Properties predicted by machine learning for known or invented materials (not calculations).

Crystal & Symmetry & System & Theory & Result \\
\hline
Pt4Ir & I4/m & (121) surface & ML-RPBE & adsorption energy of N by RPBE 0.19 eV \\
Au2 Hf1 Zr1 (001) & Pmmn, No. 59 & - & ML-RPBE & adsorption energy of H by RPBE -0.32 eV \\
Ge1 Pd5 Y1 (210) & P4/mmm, No. 123 & - & an ML model of the study of adsorption in HSE06 (starting from r2SCAN's structures) & adsorption energy of S by HSE06 -1.84 eV \\
Ga1 Gd2 Ni2 (0001) & P31m, No. 157 & - & ML-RPBE & adsorption energy of H by RPBE -0.53 eV \\
Mn16 Te7 (110) & I$\bar{4}$3m, No. 217 & - & an ML model of the study of adsorption in HSE06+D4 (starting from r2SCAN+rVV10's structures) & adsorption energy of O by HSE06+D4 -1.15 eV \\
Be1 Co2 Ni2 Si6 (201) & Cmm2, No. 35 & - & an ML model of the study of adsorption in HSE06+D4 (starting from r2SCAN's structures) & adsorption energy of H by HSE06+D4 -0.73 eV \\
Ag1 Se3 Y4 (201) & Cmmm, No. 65 & - & an ML model of the study of adsorption in HSE06 (starting from r2SCAN's structures) & adsorption energy of OH by HSE06 -1.65 eV \\
TaMoSe2S2 & P2/c & (11-1) surface & ML-RPBE & adsorption energy of H by RPBE 0.03 eV \\
Ni7RhPt2 & P-1 & (12-2) surface & ML-RPBE & adsorption energy of O by RPBE 0.33 eV \\
Co1 Ga1 S5 Ta1 (01$\bar{1}$3) & P3m1, No. 156 & - & an ML model of the study of adsorption in HSE06+D4 (starting from r2SCAN's structures) & adsorption energy of O by HSE06+D4 1.37 eV \\
Pa1 S4 Sc1 (0001) & R$\bar{3}$m, No. 166 & - & an ML model of the study of adsorption in HSE06+D4 (starting from r2SCAN's structures) & adsorption energy of H by HSE06+D4 0.66 eV \\
Li2 Rh1 Zn1 (110) & F$\bar{4}$3m, No. 216 & - & ML-DFT (r2SCAN) & adsorption energy of S by r2SCAN -2.41 eV \\
Ir7 Mn1 (111) & Fm$\bar{3}$m, No. 225 & - & ML-DFT (r2SCAN) & adsorption energy of F by r2SCAN -0.09 eV \\
C5 Cr1 Hf1 V5 (107) & I4mm, No. 107 & - & ML-RPBE & adsorption energy of H by RPBE -0.70 eV \\
Cu1 La2 N1 (150) & Cmcm, No. 63 & - & ML-RPBE & adsorption energy of CO by RPBE -1.54 eV \\
PuMo6S8 & R-3 & (11-20) surface & ML-RPBE & adsorption energy of CO by RPBE -1.02 eV \\